Machine-learning estimates for real and hypothetical materials (not calculations):

According to ML-DFT-r2SCAN, the ZrZn/SiGe (110) interface has an interface energy of -0.06 J/m².

According to ML-DFT-r2SCAN, the OsB2/ZnSe (110) interface has an interface energy of 1.94 J/m².

At the ML-DFT-r2SCAN level, the NbB2/F-terminated diamond (111) interface shows an interface energy of -3.60 J/m².

According to ML-DFT-r2SCAN, the TiSi/AlAs (001) interface has an interface energy of 1.09 J/m².

At the ML-DFT-r2SCAN level, the Ir/GaP (100) interface shows an interface energy of 0.80 J/m².

According to ML-DFT-r2SCAN, the ErAs/GaN (10-10) interface has an interface energy of 1.43 J/m².

At the ML-DFT-r2SCAN level, Lu3Si5 on diamond(001) shows an interface energy of 3.57 J/m².

According to ML-DFT-r2SCAN, YSb on Si(001) has an interface energy of 1.01 J/m².

At the ML-DFT-r2SCAN level, the YIn3/diamond (110) interface shows an interface energy of 3.93 J/m².

According to ML-DFT-r2SCAN, Ta2Ni on SiGe(110) has an interface energy of 0.51 J/m².

According to ML-DFT-r2SCAN, the YSi/Ga2AsSb (110) interface has an interface energy of -0.22 J/m².

At the ML-DFT-r2SCAN level, La5Si3 on α-Ga2O3(0001) shows an interface energy of -4.37 J/m².